{"formula": "Cu2HgGeS4", "sg": "Pmn21", "case": "Bi on S's site", "xc": "ML-DD-RSH-CAM", "remark": "further charges may be stable", "transition level above valence band (0/-1) [eV]": 1.24}
{"formula": "MoSe2", "sg": "P63/mmc", "case": "N on Se's site", "xc": "ML-r2SCAN+rVV10 with HSE06 band edges", "remark": "further charges may be stable", "transition level above valence band (0/-1) [eV]": 0.28}
{"formula": "RbBSe3", "sg": "P21/c", "case": "interstitial H", "xc": "ML-r2SCAN+rVV10 with HSE06 band edges", "remark": "further charges may be stable", "transition level above valence band (0/-1) [eV]": 0.86}
{"formula": "cubic InAl3N4", "sg": "P-43m, cubic", "case": "N-on-In antisite", "xc": "ML-r2SCAN with HSE06 band edges", "remark": "further charges may be stable", "transition level above valence band (0/-1) [eV]": 2.62}